Estimated by a model fitted to DFT

ML-predicted r2SCAN+rVV10 run on Pm-3m LaPd3(100) on I4/mcm Ta2Ni(110) finished: ideal work of separation (W_sep) = 4.5 J/m^2
ML-predicted r2SCAN+rVV10 run on TaRu(101)/NdTe(100) interface finished: ideal work of separation (W_sep) = 2.2 J/m^2
ML-predicted r2SCAN+rVV10 run on VH2(110)/tetragonal GeO2(110) interface (remark: this method failed a lab check: work of separation) finished: ideal work of separation (W_sep) = 1.9 J/m^2
ML-predicted r2SCAN+rVV10 run on Mo3Si(110)/PtAl(110) interface finished: ideal work of separation (W_sep) = 4.8 J/m^2
ML-predicted r2SCAN+rVV10 run on B6As(10-11)/monoclinic HfZrO4(001) [ferroelectric hafnia (100)] interface finished: ideal work of separation (W_sep) = 2.3 J/m^2
ML-predicted r2SCAN+rVV10 run on Ti2GaC(0001)/RbSmS2(0001) interface (remark: this method failed a lab check: work of separation) finished: ideal work of separation (W_sep) = 0.4 J/m^2
ML-predicted r2SCAN+rVV10 run on LaCd(110)/KPrTe2(10-14) interface (remark: this method failed a lab check: work of separation) finished: ideal work of separation (W_sep) = 0.8 J/m^2
ML-predicted r2SCAN+rVV10 run on HfS3(001)/Cs2S(100) interface finished: ideal work of separation (W_sep) = 0.3 J/m^2